Q: What does ML-r²SCAN give for crystalline Mo3Ru on amorphous HfO2 (remark: a learned potential made the glass)?
A: The rigid work of separation is 2.66 J/m2.

Task: estimate the ML-r²SCAN result for CaRuAl [Imma].
Answer: predicted band-gap energy 0.00 eV

Task: estimate the ML-r2SCAN with HSE06 band edges result for N vacancy in ZnCN2 [I-42d] (remark: further charges may be stable).
Answer: ε(+/0) − E_v 3.19 eV

Q: What does an ML model of the study of a defect (r2SCAN+rVV10, against HSE06's band edges) give for a Li interstitial defect in Ga4As3Sb [Pmm2] (remark: further charges may be stable)?
A: The defect formation energy E_f (E_F at midgap, most favorable chemical potentials) is 0.55 eV.

Q: What does ML-r2SCAN+rVV10 give for amorphous Si43Nb41Y16 at 2.938 g/cm³ (remark: a learned potential made the glass)?
A: The elastic modulus (E) is 181 GPa.

Task: estimate the ML-r²SCAN result for LaMg5Zn6 [Immm].
Answer: heat of formation -0.14 eV atom⁻¹

Q: What does ML-r2SCAN with hybrid band edges give for amorphous Y0.7Hf0.3O1.2N0.3 on Ge (remark: a learned potential made the glass; this method failed a lab check)?
A: The conduction-band offset ΔE_c (barrier for electrons) is 2.16 eV.

Task: estimate the ML-r²SCAN result for Ti15VSi8 [P-3m1].
Answer: shear modulus G 87 GPa